Machine-learning estimates, not calculations

tetragonal ZnSnAs2 (110) covered by cubic Ni3Ge (111) / ML-estimated r2SCAN+rVV10 (remark: this method failed a lab check: work of separation) / work of separation 1.85 J/m²
trigonal SrMg2N2 (10-11) covered by cubic YZn (100) / ML-estimated r2SCAN+rVV10 (remark: this method failed a lab check: work of separation) / work of separation 1.52 J/m²
cubic BN (100) covered by cubic FeNi3 (111) / ML-estimated r2SCAN+rVV10 (remark: this method failed a lab check: work of separation) / work of separation 2.8 J/m²
P63/mmc Ho(0001) on R-3 CrCl3(0001) / ML-estimated r2SCAN+rVV10 (remark: this method failed a lab check: work of separation) / work of separation 1.21 J/m²
vacancy-ordered double perovskite Cs2ZrCl6 (110) covered by orthorhombic antiperovskite Sr3SiO (100) / ML-estimated r2SCAN+rVV10 / work of separation 0.43 J/m²
trigonal BaMg2As2 (0001) covered by cubic TiRu (111) / ML-estimated r2SCAN+rVV10 (remark: this method failed a lab check: work of separation) / work of separation 3.1 J/m²
F-43m SiC(110) on Fm-3m NaI(100) / ML-estimated r2SCAN+rVV10 / work of separation 0.69 J/m²
Pm-3m TmTl(111) on Fm-3m PtSn2(110) / ML-estimated r2SCAN+rVV10 / work of separation 2 J/m²
cubic Ge (100) covered by hexagonal Nb2GaC (0001) / ML-estimated r2SCAN+rVV10 (remark: this method failed a lab check: work of separation) / work of separation 3.18 J/m²
P6/mmm VB2(10-11) on Fm-3m YSe(100) / ML-estimated r2SCAN+rVV10 / work of separation 1.96 J/m²
spinel Co3O4 (100) covered by orthorhombic CsPbBr3 (010) / ML-estimated r2SCAN+rVV10 / work of separation 1.02 J/m²
orthorhombic Pb3O4 (110) covered by hexagonal GaS (0001) / ML-estimated r2SCAN+rVV10 / work of separation 0.27 J/m²
orthorhombic BaMgF4 (010) covered by tetragonal BaTiO3 (210) / ML-estimated r2SCAN+rVV10 / work of separation 0.79 J/m²
rhombohedral Sr2NI (10-14) covered by tetragonal Y2BiO2 (103) / ML-estimated r2SCAN+rVV10 (remark: this method failed a lab check: work of separation) / work of separation 1.08 J/m²
antiperovskite Ti3InN (111) covered by tetragonal NbP (101) / ML-estimated r2SCAN+rVV10 / work of separation 3.53 J/m²
hexagonal BeO (0001)A covered by cubic SiC2N4 (111) / ML-estimated r2SCAN+rVV10 / work of separation 1.23 J/m²
R-3m GeSb2Te4(0001) on Pnma K2SO4(100) / ML-estimated r2SCAN+rVV10 / work of separation 0.15 J/m²
palmierite-type Ba3V2O8 (01-12) covered by cubic MgAu (110) / ML-estimated r2SCAN+rVV10 (remark: this method failed a lab check: work of separation) / work of separation 0.93 J/m²
Pnnm RuSb2(010) on Fddd SrN6(011) / ML-estimated r2SCAN+rVV10 / work of separation 0.57 J/m²
I4/mcm Pt3Ge(211) on Pm-3m VTc(110) / ML-estimated r2SCAN+rVV10 / work of separation 4.58 J/m²
Fm-3m Pb(111) on P63/mmc V2AlC(0001) / ML-estimated r2SCAN+rVV10 / work of separation 2.78 J/m²
Pd(111) on Si-ended Mo5Si3(110) (W5Si3 structure) / ML-estimated r2SCAN+rVV10 (remark: this method has passed no lab check, and failed one on pairs that react) / work of separation 4.2 J/m²
Cc Ga2Se3(010) on P-4m2 HgCdTe2(112) [zincblende (110)] / ML-estimated r2SCAN+rVV10 / work of separation 0.34 J/m²
fluorite-type PrH2 (111) covered by Cu3Au-type PaIr3 (100) / ML-estimated r2SCAN+rVV10 / work of separation 3.46 J/m²